# ML estimates for possibly hypothetical materials

formula  space group  system  method  remark  result
junction between Al0.3125In0.6875As and InP0.75As0.25, pseudomorphic on GaSb(001)  -  -  ML-HSE06 with spin–orbit coupling  this method failed a lab check  electron barrier from the first layer into the second -0.04 eV
UTl2KBr6  R3, no. 146  -  ML-r²SCAN+rVV10  -  hole mass 34 m_e
cubic LiI(110) with a cubic ScAs(100) overlayer  -  -  ML-r²SCAN+rVV10  this method failed a lab check  work of separation 0.42 J/m²
SbF5  P63/mmc  -  ML-r²SCAN+rVV10  -  electron effective mass 0.81 electron masses
Rh2Ir3Ag3Zn4Ba4  Pm, no. 6  -  ML-DFT (r2SCAN)  -  estimated band gap 0.00 eV
tetragonal TiAlN2(001) [rock salt (100)] with a cubic GeTe(100) overlayer  -  -  ML-r²SCAN+rVV10  this method failed a lab check  work of separation 1.35 J/m²
ScAl3 on Si(001)  -  -  ML-r²SCAN with HSE06 band edges  this method failed a lab check  electron barrier 0.20 eV
Zr5TiPd2Ru9  C2/c  -  ML-DFT (r2SCAN)  -  shear modulus 84 GPa
junction between BaTiO3 and KSb0.5Nb0.5O3, pseudomorphic on NdScO3(001)  -  -  an ML model of a dielectric-dependent hybrid with spin–orbit coupling  this method failed a lab check  electron barrier from the first layer into the second 0.62 eV
Zn(0001) contact to 1L WSSe (S side down)  -  -  ML-r²SCAN+rVV10 with HSE06 band edges  this method failed a lab check  electron barrier 0.37 eV
Pb(001)/YTaO4(010)  -  -  ML-r²SCAN+rVV10 with HSE06 band edges  -  electron barrier 1.06 eV
Cu(100) contact to 1L Bi2Se3  -  -  ML-r²SCAN+rVV10 with HSE06 band edges  this method failed a lab check  electron barrier -0.80 eV
Mo32O47  C2, no. 5  -  ML-r²SCAN+U and HSE06  -  static dielectric constant 12.9
ScMnSr2O5  Ima2, no. 46  -  ML-r²SCAN+U  without LO-TO splitting  highest zone-center phonon 721 cm⁻¹
LiV2Se4  Pmmn  -  ML-r²SCAN, quasi-harmonic to first order  -  mean linear thermal expansion at 300 K by r2SCAN 18.0 10⁻⁶/K
amorphous As50S44Se6  -  -  ML-hybrid DFT (HSE06)  a learned potential made the glass  estimated gap without tail states 2.39 eV
BeZn2Te3  Cc, no. 9  -  ML-r²SCAN+rVV10  -  formation energy -0.50 eV per atom
As  R-3m  dilute S solute  ML-r²SCAN+rVV10  -  heat of solution from its element 0.12 eV
Cu3HfS4(100) (P-43m) with a fcc Cu(100) overlayer, lattice match 2  -  -  ML-r²SCAN+rVV10  this method failed a lab check  work of separation 1.56 J/m²
Hf2BC2  I4/mmm, no. 139  -  ML-DFT (r2SCAN)  -  phonon-limited resistivity at 300 K 14.9 μΩ cm
SrCa5O6  C2/m  (010) surface  an ML model of the study of adsorption in HSE06 (starting from r²SCAN's structures)  -  adsorption energy of N by HSE06 2.02 eV
non-crystalline Ge0.84Ti0.1Y0.06O1.199N0.514  -  -  ML-r²SCAN with HSE06's shift  a learned potential made the glass; this method failed a lab check  estimated Tauc gap 3.52 eV
CuPd(110)/InTaO4(−111)  -  -  ML-r²SCAN+rVV10 with HSE06 band edges  -  electron barrier 2.33 eV
Zn2Lu6Ca6Ba3O20  P-1, no. 2  -  ML-DFT (r2SCAN)  -  mean lattice thermal conductivity with one isotope of each element at 300 K by the Boltzmann equation in r2SCAN 2.39 W/(m K)
junction between β-Ga1.25Al0.75O3 and β-Ga0.5Al1.5O3, pseudomorphic on β-AlIn0.25Ga0.75O3(−201)  -  -  an ML model of a dielectric-dependent hybrid with spin–orbit coupling  this method failed a lab check  hole barrier from the first layer into the second 0.26 eV
Si15ZnK16  Im-3m, no. 229  (310) face  ML-DFT (r2SCAN)  -  surface energy 0.35 J/m²
Al4HfSc5  P4/mmm, no. 123  -  ML-DFT (r2SCAN)  -  formation energy -0.36 eV per atom
non-crystalline 68.6HfO2-14.3Al2O3-17.1SiO2 (mol%)  -  -  ML-r²SCAN+rVV10  a learned potential made the glass  formation energy -3.49 eV/atom
ordered GeS0.75Se0.25  R3m, no. 160  single Ge ↔ S site swap, charge: 0  ML-r²SCAN+rVV10  -  energy to exchange two nearby atoms 1.72 eV
NbSc3Sr3Si2O14  P321, no. 150  -  ML-r²SCAN+U  without LO-TO splitting  highest zone-center phonon 984 cm⁻¹
SrSeO3  P21/c  -  ML-DFT (r2SCAN)  -  hole mass 5.3 m_e
cubic BaF2(110) with a cubic SrO(100) overlayer, lattice match 3  -  -  ML-r²SCAN+rVV10 with HSE06 band edges  -  valence offset (film less substrate) 3.91 eV